However they are worded, all statements below give machine-learned estimates of the named method's results, not calculations or measurements. Some random noise has been added.

For the complex formed when a single Ni interstitial joins the dopant-decorated vacancy Zn2V in diamond cubic Si (Fd3̄m, cubic) (remark: all defects neutral), the ML-predicted HSE06 stepwise interstitial binding energy is 2.26 eV.
What does ML-predicted HSE06 give for the Eb (neutral pair from neutral constituents, > 0 is attractive) of a silver-on-aluminum substitution paired with a phosphorus-on-aluminum substitution (Ag_Al–P_Al) in rhombohedral AlLaO3 (R-3c)? about 4.8 eV.
When the interface between W(110) and PtCoO2(11-20) containing B at a dose of 2.6e14 cm^-2 (remark: not checked against measurements) is treated with ML-predicted r²SCAN, the relaxed work of separation (cost per unit area of detaching the film, with the impurity on the more favourable face) is 3.66 J m-2.
Based on ML-predicted r²SCAN, the relaxed separation work for a layer of Ir(111) on a substrate of ZnO(10-10) with an amount of N equivalent to 3/4 ML sandwiched between them (remark: not checked against measurements) is estimated at about 0.3 J m-2.
Our ML-predicted r²SCAN estimate of the segregation energy (energy change on moving the dopant from inside the semiconductor to its most stable interface site) for the N_i defect at the plane of contact between Nb and Si(100) (remark: an idealized interface) is -2.36 eV.
Q: What is the ML-predicted r²SCAN work of separation (relaxed separated slabs minus the joined interface, per unit area, with the impurity on its preferred side) for the interface between RuAl(110) and MgAl2O4(001) containing Cl at a dose of 8.4e14 cm^-2 (remark: not checked against measurements)? A: 0.0 J m-2.
In ML-predicted r²SCAN, the work of separation associated with the Ni(111)/β-silicon nitride-structured Si3N4(0001) boundary decorated with P at 0.67 monolayer coverage (remark: not checked against measurements) is 1.4 J m-2.
ML-predicted r²SCAN | Re(0001)/NbN(001) with O at a coverage of 2/3 ML between film and substrate (remark: not checked against measurements) | relaxed work of separation | 1.2 J m-2
